Properties predicted by machine learning for known or invented materials (not first-principles results):

rhombohedral AlSi8As (space group R3m, #160), Al vacancy (V_{Al}), at the chemical potential limit most favorable to the defect by ML-r2SCAN with HSE06 band edges (remark: further charges may be stable) -> formation energy (E_F = E_g/2) 3.06 eV